# Learned estimates of DFT results for real and hypothetical materials

Calculations on intermetallic TiMoGa$_2$ (No. 26) with ML-DFT-r2SCAN yield a reflectivity at 550 nm of 50.0 %.
With ML-DFT-r2SCAN, we obtain for Zr3Zn2Ni9Pt12Rh3 (P1) a reflectivity at 550 nm of 59.9 %.
With ML-DFT-r2SCAN, we obtain for the calcium ruthenium iridium phosphide CaRuIrP$_2$ (No. 154) a reflectivity at 550 nm of 46.0 %.
With ML-DFT-r2SCAN, we obtain for intermetallic Ti$_3$Pt$_4$ (No. 148) a reflectivity at 550 nm of 51.4 %.
Calculations on intermetallic Ir$_2$CrAl (No. 139) with ML-DFT-r2SCAN yield a reflectivity at 550 nm of 57.1 %.
Calculations on BaMnIrP2 (I-4m2) with ML-DFT-r2SCAN yield a reflectivity at 550 nm of 39.2 %.
With ML-DFT-r2SCAN, we obtain for intermetallic Mg$_2$Pt$_7$Au (No. 123) a reflectivity at 550 nm of 65.5 %.
With ML-r²SCAN+rVV10, we obtain for the lanthanum silver selenide La$_6$Ag$_5$Se (No. 12) a reflectivity at 550 nm of 49.0 %.
With ML-DFT-r2SCAN, we obtain for HfZrScInSb$_2$As$_2$ (No. 8) a reflectivity at 550 nm of 48.5 %.
Calculations on the hafnium nickel antimonide HfNi$_5$Sb (No. 123) with ML-DFT-r2SCAN yield a reflectivity at 550 nm of 61.7 %.
With ML-DFT-r2SCAN, we obtain for ScZr3Ir2 (Pmc21) a reflectivity at 550 nm of 47.1 %.
Calculations on intermetallic Y$_2$HfIn$_3$ (No. 123) with ML-DFT-r2SCAN yield a reflectivity at 550 nm of 49.7 %.
Calculations on Mg2In8O (P4/mmm) with ML-DFT-r2SCAN yield a reflectivity at 550 nm of 84.1 %.
Calculations on intermetallic CaLuPd$_2$Ga$_2$ (No. 164) with ML-DFT-r2SCAN yield a reflectivity at 550 nm of 61.6 %.
Calculations on the barium platinum tin carbide Ba$_2$Pt$_6$SnC (No. 148) with ML-DFT-r2SCAN yield a reflectivity at 550 nm of 51.3 %.
With ML-DFT-r2SCAN, we obtain for intermetallic La$_5$Lu$_5$Ag$_4$ (No. 72) a reflectivity at 550 nm of 60.9 %.
Calculations on intermetallic PdZn$_3$In$_2$ (No. 12) with ML-DFT-r2SCAN yield a reflectivity at 550 nm of 75.3 %.
Calculations on the scandium platinum carbide Sc$_2$PtC (No. 107) with ML-DFT-r2SCAN yield a reflectivity at 550 nm of 51.2 %.
Calculations on the bismuth gallium telluride BiGaTe$_3$ (No. 11) with ML-r²SCAN+rVV10 yield a reflectivity at 550 nm of 40.4 %.
With ML-DFT-r2SCAN, we obtain for ZnPd5Au2 (I4/mmm) a reflectivity at 550 nm of 62.0 %.
With ML-DFT-r2SCAN, we obtain for K$_{15}$Zr$_2$ScAg$_4$Pd$_2$ (No. 12) a reflectivity at 550 nm of 53.3 %.
With ML-DFT-r2SCAN, we obtain for Mg$_4$Zn$_4$Pd$_2$Ru$_2$Au (No. 10) a reflectivity at 550 nm of 53.9 %.
With ML-DFT-r2SCAN, we obtain for Y4CoGa12 (Im-3m) a reflectivity at 550 nm of 62.0 %.
Calculations on Sc6OsPd5 (Cmmm) with ML-DFT-r2SCAN yield a reflectivity at 550 nm of 43.3 %.
Calculations on La4Au9Ga24 (C2/m) with ML-DFT-r2SCAN yield a reflectivity at 550 nm of 67.0 %.
Calculations on BaZrZn$_4$PdAu$_3$ (No. 6) with ML-DFT-r2SCAN yield a reflectivity at 550 nm of 59.0 %.
Calculations on SrPtAsO$_6$ (No. 149) with ML-DFT-r2SCAN yield a reflectivity at 550 nm of 11.7 %.
Calculations on La$_{10}$TaAl$_2$GaNi$_2$ (No. 139) with ML-DFT-r2SCAN yield a reflectivity at 550 nm of 60.7 %.
With ML-DFT-r2SCAN, we obtain for the titanium gallium germanide Ti$_2$GaGe$_3$ (No. 5) a reflectivity at 550 nm of 52.5 %.
Calculations on intermetallic NbSn$_6$Mo$_5$ (No. 71) with ML-DFT-r2SCAN yield a reflectivity at 550 nm of 51.2 %.
With ML-DFT-r2SCAN, we obtain for the lanthanum aluminum silicide LaAl$_4$Si$_3$ (No. 164) a reflectivity at 550 nm of 49.6 %.
Calculations on Sc2ZnInCuPdRh2 (Amm2) with ML-DFT-r2SCAN yield a reflectivity at 550 nm of 47.0 %.